Estimated by a model fitted to DFT

wurtzite GaN (space group P63mc), Mo on Ga's site next to Y on Ga's site
functional: ML-estimated hybrid DFT (HSE06)
binding energy (positive if they attract) (Mo_Ga(0) + Y_Ga(0) → Mo_Ga–Y_Ga(0)): 0.17 eV